Estimated by a model fitted to DFT

Fm-3m NiSi2(111) on R-3m RbSmS2(10-14); ML-estimated r2SCAN+rVV10 (remark: this method failed a lab check: work of separation); work of separation W_sep: 0.68 J m-2
BaZnF₄ (010) [Cmc2₁] on top of ScAlO₃ (100) [Pnma]; ML-estimated r2SCAN+rVV10; work of separation W_sep: 1.02 J m-2
HfH₂ (101) [I4/mmm] on top of BiOBr (001) [P4/nmm]; ML-estimated r2SCAN+rVV10 (remark: this method failed a lab check: work of separation); work of separation W_sep: 0.45 J m-2
Pt₂Ge₃ (001) [Pnma] on top of Ta₅B₆ (010) [Cmmm]; ML-estimated r2SCAN+rVV10; work of separation W_sep: 3.43 J m-2
P4/mcc NbTe4(100) on I-42m Zr3GeO8(101); ML-estimated r2SCAN+rVV10 (remark: this method failed a lab check: work of separation); work of separation W_sep: 0.57 J m-2
NbN (100) [Fm3̄m] on top of Sm₂O₂Se (011̄1) [P3̄m1]; ML-estimated r2SCAN+rVV10 (remark: this method failed a lab check: work of separation); work of separation W_sep: 1.46 J m-2
Mo₅Si₃ (110) [I4/mcm] on top of MnS (100) [Fm3̄m]; ML-estimated r2SCAN+rVV10 (remark: this method failed a lab check: work of separation); work of separation W_sep: 1.7 J m-2
Y₄C₅ (010) [Pbam] on top of Ca₂SiO₄ (100) [Pnma]; ML-estimated r2SCAN+rVV10 (remark: this method failed a lab check: work of separation); work of separation W_sep: 1.48 J m-2
Cc Cu2SiSe3(010) on R-3m RbNdS2(10-11); ML-estimated r2SCAN+rVV10; work of separation W_sep: 0.44 J m-2
Nb₄AlC₃ (0001) [P6₃/mmc] on top of LaMg₃ (100) [Fm3̄m]; ML-estimated r2SCAN+rVV10; work of separation W_sep: 2.41 J m-2
Mo₃Ga (111) [Pm3̄n] on top of Na (111) [Im3̄m]; ML-estimated r2SCAN+rVV10; work of separation W_sep: 1.48 J m-2
P63/mmc Ta4AlC3(0001) on Cmcm YGe3(010); ML-estimated r2SCAN+rVV10; work of separation W_sep: 4.4 J m-2
In (110) [I4/mmm] on top of Zr₂Ni (101) [I4/mcm]; ML-estimated r2SCAN+rVV10; work of separation W_sep: 2.63 J m-2
ScB₂ (0001) [P6/mmm] on top of K₂SiF₆ (111) [Fm3̄m]; ML-estimated r2SCAN+rVV10 (remark: this method failed a lab check: work of separation); work of separation W_sep: 0.29 J m-2
KLaO₂ (101̄4) [R3̄m] on top of GaSb (110) [F4̄3m]; ML-estimated r2SCAN+rVV10; work of separation W_sep: 0.41 J m-2
I4/m Nb5Se4(100) on Cmc21 Sr2Nb2O7(010); ML-estimated r2SCAN+rVV10 (remark: this method failed a lab check: work of separation); work of separation W_sep: 0.21 J m-2